Estimated by a model fitted to DFT

[ML-predicted r2SCAN] SiC [P63mc], Zr migration by the vacancy mechanism, 4H, on C's site, paired with a vacancy of C, charge +2: migration barrier = 6.02 eV
[surrogate HSE06] gallium nitride, C_Ga–Mn_i complex: pair binding energy (energy cost of separating the pair) for p-type limit, EF = Ev = 0.34 eV